Estimates for ideal, clean interfaces

- tetragonal Zr₅Te₄(100) covered by orthorhombic RuB₂(110): ML-r²SCAN+rVV10 interface separation energy 1.6 J m-2